Estimated by a model fitted to DFT

According to surrogate r2SCAN+rVV10, Fd-3m ZrMo2(110) on R-3m NaInS2(10-14) (remark: this method failed a lab check: work of separation) has a work of interfacial separation of 2.17 J/m2. According to surrogate r2SCAN+rVV10, CuSe₂(010) on a CaNb₂O₄(010) substrate (remark: this method failed a lab check: work of separation) has a work of interfacial separation of 1.38 J/m2. At the surrogate r2SCAN+rVV10 level, TaSi₂(101̄0) on a MnF₂(100) substrate (remark: this method failed a lab check: work of separation) shows a work of interfacial separation of 1.54 J/m2. At the surrogate r2SCAN+rVV10 level, Pd(100) on a Sc₂O₃(100) substrate (remark: this method failed a lab check: work of separation) shows a work of interfacial separation of 1.48 J/m2. According to surrogate r2SCAN+rVV10, TiAl(001) on a Sr₂Nb₅O₉(001) substrate has a work of interfacial separation of 2.76 J/m2. According to surrogate r2SCAN+rVV10, YAg(100) on a SrWO₄(001) substrate (remark: this method failed a lab check: work of separation) has a work of interfacial separation of 1.51 J/m2. According to surrogate r2SCAN+rVV10, TaN(101̄0) [P6̄m2] on a CaCl₂(110) substrate (remark: this method failed a lab check: work of separation) has a work of interfacial separation of 0.24 J/m2. At the surrogate r2SCAN+rVV10 level, Cu₂SnTe₃(101) on a NbSi₂(0001) substrate shows a work of interfacial separation of 1.75 J/m2. At the surrogate r2SCAN+rVV10 level, ThRh₃(110) on a V₃Sb(110) substrate shows a work of interfacial separation of 6.21 J/m2. According to surrogate r2SCAN+rVV10, Cmcm Zr3AlN(001) on P6/mmm BaAg5(0001) has a work of interfacial separation of 2.24 J/m2. According to surrogate r2SCAN+rVV10, a CuZn(110) coating on RhSi(110) (remark: this method has passed no lab check, and failed one on pairs that react) has a work of separation (WoS) of 2.58 J/m2. According to surrogate r2SCAN+rVV10, Tm(101̄1) on a CaF₂(111) substrate (remark: this method failed a lab check: work of separation) has a work of interfacial separation of 1.06 J/m2. According to surrogate r2SCAN+rVV10, Fm-3m InTe(111) on I4/mcm Mo2B(001) has a work of interfacial separation of 2.62 J/m2. According to surrogate r2SCAN+rVV10, P-6m2 WC(10-11) on Fm-3m Co2FeAl(110) has a work of interfacial separation of 4.15 J/m2. At the surrogate r2SCAN+rVV10 level, MgPd(111) on a SrGeTeO₆(112̄2) substrate (remark: this method failed a lab check: work of separation) shows a work of interfacial separation of 2.25 J/m2. According to surrogate r2SCAN+rVV10, β-Co(111) on a Nb₃Pt(100) substrate has a work of interfacial separation of 4.24 J/m2.